Neural-network predictions for real and hypothetical materials.

crystal & theory & remark & εs \\
\hline
melt-quenched amorphous Si₀.₈₄Y₀.₁₂B₀.₀₄O₁.₉₂ & ML-DFT-r2SCAN & a learned potential made the glass & 5.00 \\